compound; functional; remark; n-type SBH [eV]
hexagonal Ti(0001)/orthorhombic GdAlO₃(110) interface; ML-r2SCAN+rVV10 with HSE06 band edges; "this method failed a lab check; 4f levels left out"; 2.45
hexagonal Hf(0001)/cubic SrTiO₃(110) interface; ML-r2SCAN+rVV10 with HSE06 band edges; this method failed a lab check; 0.01
hexagonal TaS₂(0001)/antifluorite Na₂O(110) interface; ML-r2SCAN+rVV10 with HSE06 band edges; this method failed a lab check; 2.60
cubic Ni₃Ge(111)/orthorhombic Y₃TaO₇(010) interface, fit 2; ML-r2SCAN+rVV10 with HSE06 band edges; this method failed a lab check; 2.26
cubic MgAu(110)/orthorhombic SrSnO₃(010) interface; ML-r2SCAN+rVV10 with HSE06 band edges; this method failed a lab check; 0.12
A15 Nb₃Te(111)/hexagonal Si₃N₄(0001) interface; ML-r2SCAN+rVV10 with HSE06 band edges; this method failed a lab check; 3.79
P6/mmm ThNi2(10-10) on P42/nmc HfO2(101); ML-r2SCAN+rVV10 with HSE06 band edges; this method failed a lab check; 2.18
I-4 Zr3Te(110) on P-62m CaAgP(10-10); ML-r2SCAN+rVV10 with HSE06 band edges; this method failed a lab check; -0.04
orthorhombic TiSi(001)/tetragonal SrTiN₂(001) interface; ML-r2SCAN+rVV10 with HSE06 band edges; this method failed a lab check; 0.08
hexagonal Zr₅Ge₃(101̄0)/double perovskite Ca₃WO₆(001) interface, fit 3; ML-r2SCAN+rVV10 with HSE06 band edges; this method failed a lab check; 0.40
cubic ScAl₃(100)/orthorhombic PbZrO₃(011) interface; ML-r2SCAN+rVV10 with HSE06 band edges; this method failed a lab check; 0.70
TaN(101̄0) [P6̄2m]/tetragonal InGaSb₂(100) [zincblende (110)] interface; ML-r2SCAN+rVV10 with HSE06 band edges; this method failed a lab check; -0.05
Pnma Ni2Ge(101) on Pna21 CdP2(100); ML-r2SCAN+rVV10 with HSE06 band edges; this method failed a lab check; 1.10
I4/mmm TiAl3(112) on I-42d SiO2(100); ML-r2SCAN+rVV10 with HSE06 band edges; this method failed a lab check; 2.81
hexagonal Co(0001)/trigonal ZrSe₂(0001) interface; ML-r2SCAN+rVV10 with HSE06 band edges; this method failed a lab check; 0.12
Cmcm BaPd(010) on Fm-3m TbN(100); ML-r2SCAN+rVV10 with HSE06 band edges; "this method failed a lab check; 4f levels left out"; -0.34
P4/mmm MnGa(001) on R-3m Ca2AsI(0001); ML-r2SCAN+rVV10 with HSE06 band edges; this method failed a lab check; 1.06
L12 NbRh₃(110)/tetragonal MgF₂(110) interface; ML-r2SCAN+rVV10 with HSE06 band edges; this method failed a lab check; 2.61
cubic RuAl(110)/tetragonal BaSrTi₂O₆(100) [perovskite (110)] interface; ML-r2SCAN+rVV10 with HSE06 band edges; this method failed a lab check; 0.15
cubic RuAl(100)/orthorhombic AlGaN₂(110) [wurtzite (10-10)] interface, fit 3; ML-r2SCAN+rVV10 with HSE06 band edges; this method failed a lab check; 2.19
hexagonal Cr₂AlC(0001)/cubic GaSb(111)A interface, fit 2; ML-r2SCAN+rVV10 with HSE06 band edges; this method failed a lab check; 0.48
fcc Cu(100)/rhombohedral MgB₉N(0001) interface; ML-r2SCAN+rVV10 with HSE06 band edges; this method failed a lab check; 1.23
γ′-Cu₃Al(100)/rhombohedral Bi₂Te₂Se(0001) interface; ML-r2SCAN+rVV10 with HSE06 band edges; this method failed a lab check; -0.76
fcc Al(110)/monoclinic BeP₂(111̄) interface; ML-r2SCAN+rVV10 with HSE06 band edges; this method failed a lab check; 0.80